The room-temperature ML-estimated bandgap for C2Ru is approximately 1.0 electron volts.
As discussed, the ML-estimated resistivity ρ of EuInAs is 162 μΩ cm.
The ML-estimated bulk modulus of Hf0.736Zr0.184Se is 109 GPa.
Na6IrRuO7 — ML-estimated elastic constant C11: 75 GPa